Estimates, from a fitted model

Columns: ML-estimated bulk modulus K [GPa]; ML-estimated formation energy [eV per atom]; ML-estimated atomic volume [Å³]
AuHg: 84 -0.06 19.27
Mn2.8Ga0.2O4: 168 -2.04 10.63
LaBi(SbS4)2: 38.9 -0.66 24.5
TiGeSe: 112 -0.90 17.11
LuPPdO5: 111 -2.62 12.64
VH5: 24.3 0.07 7.54
NdBN2: 146 -1.45 12.18
Fe0.2Co0.8: 174 -0.04 11.38
Ir0.3Ru0.7: 323 -0.01 13.69
Sm0.85La0.15: 35.2 -0.03 33.7
TaCO3: 101 -2.17 12.25
MoCr: 208 0.01 13.66
Ni2CeP2 [I4/mmm]: 109 -1.05 14.93
IrTe3O8: 56 -1.03 13.93
InClO [Pmmn]: 37.0 -1.70 19.26
chalcopyrite SnCdSb2: 47.8 -0.05 33.9
Ta0.92Nb0.08C0.994: 344 -0.74 10.98
PbAlEu: 39.6 -0.53 28.1
Li3O6ScTb2 [P2_1/c]: 113 -3.25 11.93
Ta0.9Zr0.1: 180 -0.04 18.63
Sr3Ge [Pmmn]: 23.6 -0.43 38.8
In1.93Sn0.07O3.01 [Ia-3]: 179 -1.91 12.91
Dy2CaGe2: 68 -0.88 24.8
RbEuFe4Sb4: 41.5 -0.34 23.8